Estimated by a model fitted to DFT

Formula & Method & Remark & Ideal work of separation (W_sep) [J m⁻²] \\
\hline
I4/mcm Hf2Ge (211) with a R-3c Ni3C (01-12) overlayer & surrogate r2SCAN+rVV10 & - & 4.1 \\
Pca21 ZrO2 (100) with a Pm-3n Nb3Au (100) overlayer & surrogate r2SCAN+rVV10 & this method failed a lab check: work of separation & 2.7 \\
R-3m Ba3P2O8 (0001) with a F-43m GaP (110) overlayer & surrogate r2SCAN+rVV10 & - & 0.3 \\
Cmcm LaRh (010) with a Pm-3m ThTe (110) overlayer & surrogate r2SCAN+rVV10 & - & 1.5 \\
Pm-3m Ni3Si (111) with a Fm-3m Ag (100) overlayer & surrogate r2SCAN+rVV10 & - & 2.7 \\
I-42m Cu2CdSnTe4 (001) with a P42/mnm MgH2 (110) overlayer & surrogate r2SCAN+rVV10 & - & 0.6 \\
Cmc21 Rb2S3 (110) with a P63mc Ru7B3 (0001) overlayer & surrogate r2SCAN+rVV10 & this method failed a lab check: work of separation & 1.7 \\
Pnma PtSi (011) with a Fm-3m Ag (100) overlayer & surrogate r2SCAN+rVV10 & - & 2.1 \\
P63/mmc Na3P (10-10) with a Fddd TiGe2 (010) overlayer & surrogate r2SCAN+rVV10 & this method failed a lab check: work of separation & 0.9 \\
P-3m1 Ta2C (0001) with a Fm-3m HfN (100) overlayer & surrogate r2SCAN+rVV10 & - & 3 \\
P21/m PbTi3O7 (001) with a P4/nmm PaAs2 (001) overlayer & surrogate r2SCAN+rVV10 & this method failed a lab check: work of separation & 1.4 \\
P42/mnm SnO2 (101) with a P-3m1 Co2AlSi2 (01-11) overlayer & surrogate r2SCAN+rVV10 & this method failed a lab check: work of separation & 2.3 \\
R-3c InF3 (01-12) with a P21/c SrBiO3 (011) overlayer & surrogate r2SCAN+rVV10 & - & 1.1 \\
F-43m InSb (110) with an I-42d ZnSiAs2 (110) overlayer & surrogate r2SCAN+rVV10 & - & 0.7 \\
P63/mmc PtSn (10-11) with a P63/mmc NiAs (10-11) overlayer & surrogate r2SCAN+rVV10 & - & 2.2 \\
Cmcm InPO4 (010) with a Fm-3m Rh (111) overlayer & surrogate r2SCAN+rVV10 & this method failed a lab check: work of separation & 1.1 \\
Cmcm SrSn (010) with a Fm-3m Rh2P (111) overlayer & surrogate r2SCAN+rVV10 & - & 1.6 \\
Fddd TiGe2 (001) with a P3112 V6C5 (0001) overlayer & surrogate r2SCAN+rVV10 & - & 4.4 \\
F-43m AlSb(100) on I-42d AgGaSe2(101) & surrogate r2SCAN+rVV10 & - & 1.2 \\
P63/mmc Ti2AlN(0001) on P3221 SiO2(10-10) & surrogate r2SCAN+rVV10 & this method failed a lab check: work of separation & 3.9 \\
I4/mmm In (101) with a Pm-3m Ti3InN (110) overlayer & surrogate r2SCAN+rVV10 & - & 2.8 \\
Imma BaAg2(011) on P-6m2 MoC(11-20) & surrogate r2SCAN+rVV10 & - & 1.6 \\
Pm-3m RbCaF3 (100) with an I4/mmm Ba2ZrS4 (001) overlayer & surrogate r2SCAN+rVV10 & - & 0.6 \\
P21/m ZrTe3 (001) with an I4/mmm MoSi2 (001) overlayer & surrogate r2SCAN+rVV10 & - & 0.9 \\
P4/nmm CaHI (001) with an I-42d ZnSnAs2 (100) overlayer & surrogate r2SCAN+rVV10 & - & 0.2 \\
P63/mmc Ti (0001) with a P4/nmm InBi (001) overlayer & surrogate r2SCAN+rVV10 & - & 2.1 \\
Pm-3m SrHg(100) on Pbca ZnSb(001) & surrogate r2SCAN+rVV10 & this method failed a lab check: work of separation & 1.2 \\
Pm-3m CsBr (110) with a P-3m1 MgCl2 (0001) overlayer & surrogate r2SCAN+rVV10 & - & 0.2 \\
I4/mmm RbAgO (101) with a Pm-3m LaPd3 (111) overlayer & surrogate r2SCAN+rVV10 & this method failed a lab check: work of separation & 1.4 \\
Fmmm Cs2P3 (111) with a Fm-3m GdSb (100) overlayer & surrogate r2SCAN+rVV10 & this method failed a lab check: work of separation & 0.6 \\